Predictions of a model fitted to DFT (not calculations).

[ML-r2SCAN meta-GGA] InZr6N4 (R-3m): electron-phonon resistivity at 300 K = 61 μΩ-cm
[ML-r2SCAN meta-GGA] Pd3Zn (Pm-3m): electron-phonon resistivity at 300 K = 14.3 μΩ-cm
[ML-PBEsol + spin-orbit coupling] Ta2V3Pt (P63/mmc): electron-phonon resistivity at 300 K = 72 μΩ-cm
[ML-DFT (PBEsol)] CrFe3Ni12 (P4/mmm): electron-phonon resistivity at 300 K = 7.8 μΩ-cm
[ML-r2SCAN meta-GGA] CuHf2S4 (Fd-3m): electron-phonon resistivity at 300 K = 60 μΩ-cm
[ML-r2SCAN meta-GGA] W2AlSi (P4mm): electron-phonon resistivity at 300 K = 17.5 μΩ-cm
[ML-r2SCAN meta-GGA] TaPtTe3 (P21/m): electron-phonon resistivity at 300 K = 125 μΩ-cm
[ML-r2SCAN meta-GGA] V3B4 (P42/nmc): electron-phonon resistivity at 300 K = 13.7 μΩ-cm
[ML-r2SCAN meta-GGA] BaSrLaYGe8 (F-43m): electron-phonon resistivity at 300 K = 74 μΩ-cm
[ML-r2SCAN meta-GGA] Hf3Ga2Fe13Co13 (P3221): electron-phonon resistivity at 300 K = 24.7 μΩ-cm
[ML-r2SCAN meta-GGA] SmSc2Bi3 (P-3m1): electron-phonon resistivity at 300 K = 24.5 μΩ-cm
[ML-DFT (PBEsol)] Mn6FeCo5 (Immm): electron-phonon resistivity at 300 K = 26.6 μΩ-cm
[ML-r2SCAN meta-GGA] SrPtZn2Al (Imm2): electron-phonon resistivity at 300 K = 18.2 μΩ-cm
[ML-r2SCAN meta-GGA] Hf4ON3 (Pm-3m): electron-phonon resistivity at 300 K = 22.4 μΩ-cm
[ML-PBEsol + spin-orbit coupling] CaAu4Cd2 (I4/mmm): electron-phonon resistivity at 300 K = 13.5 μΩ-cm
[ML-r2SCAN meta-GGA] CuPdSe2 (P-3m1): electron-phonon resistivity at 300 K = 30.0 μΩ-cm
[ML-DFT (PBEsol)] Y4FeCo27Si7 (P212121): electron-phonon resistivity at 300 K = 88 μΩ-cm
[ML-r2SCAN meta-GGA] InSb2 (P31m): electron-phonon resistivity at 300 K = 51 μΩ-cm
[ML-r2SCAN meta-GGA] Fe3Ni5 (Cmmm): electron-phonon resistivity at 300 K = 2.70 μΩ-cm
[ML-DFT (PBEsol)] Pd5C3Bi (Amm2): electron-phonon resistivity at 300 K = 34.0 μΩ-cm
[ML-r2SCAN meta-GGA] Cr5P3 (P63/mcm): electron-phonon resistivity at 300 K = 130 μΩ-cm
[ML-PBEsol + spin-orbit coupling] CaAuAl4 (Cmcm): electron-phonon resistivity at 300 K = 17.9 μΩ-cm
[ML-r2SCAN meta-GGA] ZrNi4Zn (F-43m): electron-phonon resistivity at 300 K = 30.7 μΩ-cm
[ML-r2SCAN meta-GGA] Sr2SbO4 (I4/mmm): electron-phonon resistivity at 300 K = 56 μΩ-cm
[ML-r2SCAN meta-GGA] TaZn (Pm-3m): electron-phonon resistivity at 300 K = 16.8 μΩ-cm
[ML-DFT (PBEsol)] zirconium diarsenide (ZrAs2) (Pnnm): electron-phonon resistivity at 300 K = 42.6 μΩ-cm
[ML-r2SCAN meta-GGA] LaY2Cu9 (P63/mmc): electron-phonon resistivity at 300 K = 44.4 μΩ-cm
[ML-r2SCAN meta-GGA] Cs4Na5Sn5F2 (P-3m1): electron-phonon resistivity at 300 K = 75 μΩ-cm
[ML-DFT (PBEsol)] Mo4Ga3Ba17 (P321): electron-phonon resistivity at 300 K = 183 μΩ-cm
[ML-r2SCAN meta-GGA] CsMg6Se8 (P-6): electron-phonon resistivity at 300 K = 82 μΩ-cm
[ML-r2SCAN meta-GGA] Ti5AlB8 (P63/mmc): electron-phonon resistivity at 300 K = 16.0 μΩ-cm
[ML-r2SCAN meta-GGA] Pd2Cu2Au5 (P-1): electron-phonon resistivity at 300 K = 4.05 μΩ-cm